A fitted model's guesses for materials that may not exist (not calculations)

In2O3–WO3–Ga2O3 glass (54.5 mol% In2O3, 37.4 mol% WO3, 8.1 mol% Ga2O3) by ML-r2SCAN+rVV10 (remark: a learned potential made the glass) -> density ρ 6.78 g/cc
La2O3–ZrO2–B2O3 glass (35.7 mol% La2O3, 45 mol% ZrO2, 19.4 mol% B2O3) by ML-r2SCAN+rVV10 (remark: a learned potential made the glass) -> density ρ 5.39 g/cc
amorphous Y49Sr36Ti15 by ML-DFT-r2SCAN (remark: a learned potential made the glass) -> density ρ 3.73 g/cc
amorphous Si90Zr6Ba4 oxide by ML-r2SCAN+rVV10 (remark: a learned potential made the glass) -> density ρ 2.51 g/cc
La0.55Si0.45O0.88N0.56 glass by ML-r2SCAN+rVV10 (remark: a learned potential made the glass) -> density ρ 5.12 g/cc
B2O3-SiO2 glass (molar ratio 61.3:38.7) by ML-r2SCAN+rVV10 (remark: a learned potential made the glass) -> density ρ 2.05 g/cc
SnO2–In2O3–SiO2 glass (74.9 mol% SnO2, 11.7 mol% In2O3, 13.4 mol% SiO2) by ML-r2SCAN+rVV10 (remark: a learned potential made the glass) -> density ρ 6.16 g/cc
Si51Se37W12 glass by ML-r2SCAN+rVV10 (remark: a learned potential made the glass) -> density ρ 4.21 g/cc
SiO2–Al2O3–GeO2 glass (49.1 mol% SiO2, 19.8 mol% Al2O3, 31.1 mol% GeO2) by ML-r2SCAN+rVV10 (remark: a learned potential made the glass) -> density ρ 2.87 g/cc
Al2O3-In2O3 glass (molar ratio 56:44) by ML-r2SCAN+rVV10 (remark: a learned potential made the glass) -> density ρ 4.95 g/cc
Ca43Ni40P17 glass by ML-DFT-r2SCAN (remark: a learned potential made the glass) -> density ρ 3.61 g/cc
amorphous Ni20As27Bi22Se31 by ML-r2SCAN+rVV10 (remark: a learned potential made the glass) -> density ρ 6.39 g/cc
HfO2–Al2O3–SiO2–ZrO2 glass (48.3 mol% HfO2, 12.4 mol% Al2O3, 20.2 mol% SiO2, 19.1 mol% ZrO2) by ML-r2SCAN+rVV10 (remark: a learned potential made the glass) -> density ρ 6.30 g/cc
SiO2–B2O3–MgO glass (61.2 mol% SiO2, 17.6 mol% B2O3, 21.2 mol% MgO) by ML-r2SCAN+rVV10 (remark: a learned potential made the glass) -> density ρ 2.27 g/cc
Te44S26Ge17Si13 glass by ML-r2SCAN+rVV10 (remark: a learned potential made the glass) -> density ρ 4.16 g/cc
ZrO2-La2O3-HfO2 glass (molar ratio 86:7.5:6.5) by ML-r2SCAN+rVV10 (remark: a learned potential made the glass) -> density ρ 5.87 g/cc